Surrogate-model predictions

- Ge, Fe_Ge-H_i pair: ML-hybrid DFT (HSE06) binding energy of the complex (positive = bound) for neutral pair from neutral constituents 0.56 eV
- monoclinic Ga2O3, Vac_O-Cu_i pair: ML-hybrid DFT (HSE06) binding energy of the complex (positive = bound) for E_F = E_v + E_g/2 -0.21 eV
- InP, Sr_In-H_i pair: ML-predicted hybrid DFT (HSE06) binding energy of the complex (positive = bound) for E_F = E_v + E_g/2 0.82 eV
- zinc-blende AlAs [F-43m], Cu on Al's site next to Mg on Al's site: estimated hybrid DFT (HSE06) binding energy of the complex (positive = bound) for neutral pair from neutral constituents 0.15 eV
- diamond cubic Si [Fd-3m], As on Si's site next to Ge on Si's site: surrogate hybrid DFT (HSE06) binding energy of the complex (positive = bound) for neutral pair from neutral constituents -0.01 eV
- monoclinic ZrO2 [P2_1/c], Ba_Zr-La_Zr pair: ML-predicted hybrid DFT (HSE06) binding energy of the complex (positive = bound) for (Ba_Zr–La_Zr)′′′ formed from Ba_Zr′′ + La_Zr′ -0.09 eV
- AlN, Ga_Al-Se_N pair: estimated hybrid DFT (HSE06) binding energy of the complex (positive = bound) for (Ga_Al–Se_N)′ formed from Ga_Al^× + Se_N^× + e⁻ 0.48 eV
- 3C-SiC, O_C-S_C pair: surrogate hybrid DFT (HSE06) binding energy of the complex (positive = bound) for p-type limit, E_F = E_v -1.75 eV
- 2H-WS2, N_S-Fe_i pair: ML-estimated hybrid DFT (HSE06) binding energy of the complex (positive = bound) for (N_S–Fe_i)^× formed from N_S′ + Fe_i^• 0.93 eV
- zinc-blende ZnS [F-43m], C on Zn's site next to Ti on Zn's site: ML-estimated hybrid DFT (HSE06) binding energy of the complex (positive = bound) for (C_Zn–Ti_Zn)′ formed from C_Zn′ + Ti_Zn^× 0.86 eV
- HfZrO4 [Pc], Ti_Hf-K_i pair, alloy in an ordered configuration: ML-hybrid DFT (HSE06) binding energy of the complex (positive = bound) for Fermi level at the host's own trapped hole's level 0.26 eV
- alpha-Al2O3, Be_i-Li_i pair: ML-estimated hybrid DFT (HSE06) binding energy of the complex (positive = bound) for (Be_i–Li_i)^• formed from Be_i^× + Li_i^• 0.56 eV
- 2H-MoS2 [P6_3/mmc], Ba_Mo-Vac_Mo pair: ML-hybrid DFT (HSE06) binding energy of the complex (positive = bound) for (Ba_Mo–Vac_Mo)′ formed from Ba_Mo^× + Vac_Mo′ 2.72 eV
- GaN, Ni_Ga-Zn_Ga pair: surrogate hybrid DFT (HSE06) binding energy of the complex (positive = bound) for p-type limit, E_F = E_v 0.4 eV
- diamond (C), Be_C-Sb_C pair: ML-estimated hybrid DFT (HSE06) binding energy of the complex (positive = bound) for neutral pair from neutral constituents 7.09 eV
- rutile SnO2 [P42/mnm], As on O's site next to Zn on Sn's site: ML-hybrid DFT (HSE06) binding energy of the complex (positive = bound) for (As_O–Zn_Sn)′ formed from As_O^• + Zn_Sn′′ 1.89 eV